Predictions of a model fitted to DFT for materials that may not exist:

ML-DFT (r2SCAN) predicts that monoclinic Ba2Sr3Mg5Zn3Cd2P10 [P2_1/c] has a predicted band gap of 1.3 eV.

ML-DD-RSH-CAM with spin-orbit coupling gives cubic OSi7 [I2_13] a predicted band gap of 1.2 eV.

ML-DFT (r2SCAN) predicts that the (11-20) surface of hexagonal NaZr2Ta3P6 [P6_3/mcm] has a work function of 4.0 eV.

ML-DFT (r2SCAN) gives Pb3Zn/Al2O3 (remark: a learned potential made the glass; this method failed a lab check) an effective work function of 4.0 eV.